Estimates, from a fitted model

Each compound, then its ML-estimated lattice constant a [Angstrom]
Nb4Zn2C [Fd-3m] is 10.91
Ho2WO2 [I4/mmm] is 4.397
Sr2LiIrN2 [P4_2/mnm] is 6.54
Pd13Sc [Fm-3c] is 7.16
Cr0.6Mo0.4B2 [P6/mmm] is 3.044
Ni0.33Fe0.67Sn [P6/mmm] is 5.526
Mg2SiRh5C2 [P4/mbm] is 7.04
CuGeNd [P4/nmm] is 4.252